Surrogate-model predictions for possibly hypothetical materials (not first-principles results)

formula, space group, theory, remark, result
LaScO3/KTaO3 on BaSnO3(001), -, an ML model of a dielectric-dependent hybrid + SOC, this method failed a lab check, ΔEc (second layer relative to the first layer) -2.39 eV
CdS(0001) covered by TaS2, -, ML-r2SCAN meta-GGA, -, interface energy 0.52 J/m2
SiGe(110) covered by YRh2, -, ML-r2SCAN with HSE06 band edges, this method failed a lab check, n-type Schottky barrier 0.65 eV
Pt6RbK2Se9, No. 166, ML-r2SCAN+rVV10, -, "isotopically pure average lattice thermal conductivity at room temperature (r2SCAN, BTE) 1.39 W m⁻¹ K⁻¹"